Estimated by a model fitted to DFT

The interstitial In atom with charge +1 in anatase TiO2 was studied in ML-r2SCAN, where its migration barrier equals 0.9 eV.
Vanadium hopping between interstitial positions in ZnS (F-43m) (zinc-blende, neutral charge state) was studied in surrogate hybrid DFT (HSE06), where its migration barrier equals 1.14 eV.